Machine-learning estimates (not first-principles results)

ML-r²SCAN gives Mo₂O₈Te in P1̄, triclinic (at 300 K) a lattice contribution to the thermal conductivity with 100 nm grains of 2.22 W/m·K.
ML-r²SCAN predicts that CdCu₂SiTe₂S₂ in P1̄, triclinic (at 300 K) has a lattice contribution to the thermal conductivity with 100 nm grains of 1.45 W/m·K.
ML-r2SCAN+U gives ZnB2O4 in C2/c (at 300 K) a lattice contribution to the thermal conductivity with 100 nm grains of 6.4 W/m·K.
ML-r²SCAN predicts that Pb₂TiO₃I in R3̄, rhombohedral (at 300 K) has a lattice contribution to the thermal conductivity with 100 nm grains of 1.50 W/m·K.
ML-r²SCAN predicts that TaRb₂SbO₆ in Fm3̄m, cubic (at 300 K) has a lattice contribution to the thermal conductivity with 100 nm grains of 8.7 W/m·K.
ML-r²SCAN predicts that Al₂MgBa₂P₄ in C2/m, monoclinic (at 300 K) has a lattice contribution to the thermal conductivity with 100 nm grains of 1.79 W/m·K.
ML-r2SCAN+U predicts that normal spinel Ga₂MnO₄ (at 300 K) has a lattice contribution to the thermal conductivity with 100 nm grains of 8.1 W/m·K.
ML-r²SCAN gives ZrMgLa₂O₆ in P2₁/c, monoclinic (at 300 K) a lattice contribution to the thermal conductivity with 100 nm grains of 2.51 W/m·K.